Q: What does ML-r²SCAN+rVV10 give for TlAs2Se2Cl4 (P-1)?
A: The estimated Eg^dir (with SOC) is 1.83 eV.

Task: estimate the ML-r2SCAN result for CaAuSn (P-6m2).
Answer: interband imaginary permittivity ε″ at 3 eV 11.8

Q: What does ML-r²SCAN+rVV10 give for Cd4P3Ir2PdCl (P2_12_12_1)?
A: The net spin moment is 0.000 Bohr magnetons per atom.

Task: estimate the ML-r²SCAN+rVV10 result for trigonal Mg4Ta2O9 (0001) covered by CsCl-type HoRh (110), coincidence cell 2.
Answer: closest atomic contact across the interface 2.33 Å